ML-HSE gives YInCuAg<sub>5</sub>S<sub>6</sub> (Immm) an estimated energy band gap of 0.73 eV.

ML-HSE predicts that K3YAs2S8 (C2/c) has an estimated energy band gap of 2.78 eV.

ML-HSE gives Mg<sub>3</sub>CrO<sub>6</sub> (P-1) an estimated energy band gap of 2.46 eV.

ML-HSE predicts that Rb<sub>2</sub>SbY<sub>2</sub>Se<sub>6</sub> (Cc) has an estimated energy band gap of 0.82 eV.

ML-HSE gives MgH<sub>2</sub>P<sub>2</sub>O<sub>6</sub>·4H<sub>2</sub>O (P-1) an estimated energy band gap of 7.53 eV.

ML-HSE predicts that KGeBiSe3 (Cc) has an estimated energy band gap of 1.63 eV.

ML-G0W0 with spin-orbit coupling predicts that Ca<sub>3</sub>MgZn<sub>2</sub>Sb<sub>4</sub> (C222<sub>1</sub>) has an estimated energy band gap of 0.78 eV.

ML-HSE gives AgBi<sub>5</sub>Se<sub>8</sub> (F-43m) an estimated energy band gap of 1.44 eV.

ML-evGW0 predicts that Ga$_3$Dy$_3$RaSeO$_{13}$ (P$\bar{1}$, triclinic) (remark: 4f levels left out) has an estimated energy band gap of 4.92 eV.

ML-HSE predicts that NaHf<sub>20</sub>Al<sub>5</sub>Te<sub>10</sub> (P4/m) has an estimated energy band gap of 0.00 eV.

ML-HSE predicts that PoO<sub>2</sub> (C2/m) has an estimated energy band gap of 3.03 eV.

ML-HSE gives CaTl8Pb7Br8O16 (P4/mmm) an estimated energy band gap of 1.59 eV.